## Ba4NbSi2MoO12 (R-3m)
ML-r²SCAN shifted to the HSE06 gap results
absorption coefficient at 589 nm from direct transitions: 0.1 per μm

## Ge1 O7 Si1 Y2 (Fd-3m)
ML-r²SCAN shifted to the HSE06 gap results
absorption coefficient at 589 nm from direct transitions: 0.0 per μm

## CH8GaN (C2/c)
ML-r²SCAN+rVV10 shifted to the HSE06 gap results
absorption coefficient at 589 nm from direct transitions: 0.0 per μm

## RbOsH2Br8 (P-1)
ML-r²SCAN+rVV10 shifted to the HSE06 gap results
absorption coefficient at 589 nm from direct transitions: 16.5 per μm